ML-HSE06 predicts that W on V's site in YVO4 (space group I41/a) (remark: further charges may be stable) has a transition level above valence band (+1/0) of 3.5 eV.

ML-r²SCAN+rVV10 with HSE06 band edges gives AlInAs2(100) [zincblende (110)] covered by monoclinic MoO2(10-1) (remark: this method failed a lab check) an electron barrier of 0.9 eV.

ML-r2SCAN predicts that Sc6Ag4PdPt (space group R3m) has a plasma frequency of 3.8 eV.

ML-r2SCAN gives Mg3Ni20P6 (space group Fm-3m) a mean linear thermal expansion at 300 K of 12 ppm/K.